Machine-learning estimates, not calculations

[ML-predicted r²SCAN+rVV10] Fd-3m Pd13Te3(111) on I4/mmm In(101): interfacial work of separation = 2.95 J m-2
[ML-predicted r²SCAN+rVV10] Hf(10-10) on a HfMo2(110) substrate: interfacial work of separation = 4.48 J m-2
[ML-predicted r²SCAN+rVV10] Fd-3m HfMo2(100) on Pm-3m Cu3Au(110): interfacial work of separation = 3.83 J m-2
[ML-predicted r²SCAN+rVV10] Nb2C(201) on a TaB2(10-12) substrate: interfacial work of separation = 4.17 J m-2
[ML-predicted r²SCAN+rVV10] hexagonal MoS2(0001) on a BaPdS2(110) substrate: interfacial work of separation = 0.4 J m-2
[ML-predicted r²SCAN+rVV10] scheelite-type CaMoO4(001) covered by Ce(001) (remark: this method failed a lab check: a work of adhesion's change between two substrates): interfacial work of separation = 2.15 J m-2
[ML-predicted r²SCAN+rVV10] P63/mcm Hf5Ge3(10-10) on R-3m RbSmO2(10-14) (remark: this method failed a lab check: work of separation): interfacial work of separation = 1.55 J m-2
[ML-predicted r²SCAN+rVV10] TiSb2(101) on an Os(10-10) substrate: interfacial work of separation = 3.5 J m-2
[ML-predicted r²SCAN+rVV10] CaAg(010) on a BaCu2S2(001) substrate (remark: this method failed a lab check: work of separation): interfacial work of separation = 1.94 J m-2
[ML-predicted r²SCAN+rVV10] Cu3Al(100) on a Ca2SiO4(100) substrate (remark: this method failed a lab check: work of separation): interfacial work of separation = 0.88 J m-2
[ML-predicted r²SCAN+rVV10] R-3m CuAlO2(01-12) on Fm-3m MgO(100): interfacial work of separation = 1.74 J m-2
[ML-predicted r²SCAN+rVV10] Ag2BaS2(0001) on a SrCuAs(11-20) substrate: interfacial work of separation = 1.26 J m-2